Neural-network predictions for known or invented materials (not calculations)

Compound & Symmetry & System & Theory & Remark & Result \\
\hline
monoclinic C14H8ClCuN5O4 & Cc, #9 & - & ML-r²SCAN+rVV10 & - & effective mass (holes) 15 mₑ \\
triclinic Cu3GaLa3O18Tc3 & P-1, #2 & - & ML-r2SCAN & - & effective mass (holes) 7 mₑ \\
RbHf6(CN2)2F21 & Fmm2 & - & ML-r²SCANh & - & high-frequency dielectric constant ε∞ 2.3 \\
tetragonal HfO2(001)/trigonal Li2ZrF6(10-11) interface & - & - & ML-r²SCAN+rVV10 & this method failed a lab check & W_sep 1.1 J m⁻² \\
monoclinic InNbO6Sr2 & C2/m, #12 & - & ML-HSE06, on the structure from r²SCAN & - & ion-clamped dielectric constant from the HSE06 hybrid functional 4.1 \\
β-ZrMo2O8(11-1)/perovskite YCrO3(110) interface & - & - & ML-r²SCAN+rVV10 & this method failed a lab check & W_sep 1.8 J m⁻² \\
F6As & R-3m & Si on As's site & ML-r²SCAN with HSE06 band edges & further charges may be stable & transition level ε(0/1-) measured from the VBM 3.2 eV \\
orthorhombic Bi2InK3Ni2 & Amm2, #38 & - & ML-r2SCAN & - & bulk modulus 22 GPa \\
rhombohedral ISbSr2 & R-3m, #166 & - & ML-r²SCAN+rVV10 & - & predicted VBM–CBM gap 1.4 eV \\
amorphous P15As23S62 & - & - & ML-r²SCAN+D3 & a learned potential made the glass & energy of formation -0.1 eV per atom \\
amorphous Ga35Si6Se59 & - & - & ML-r²SCAN+D3 & a learned potential made the glass & energy of formation -0.6 eV per atom \\
RbIO3 & R3m & temperature: 300 & ML-r2SCAN & - & directionally averaged lattice thermal conductivity κl at 300 K for a monoisotopic composition (Peierls–Boltzmann equation, r2SCAN) 1.1 W/m·K \\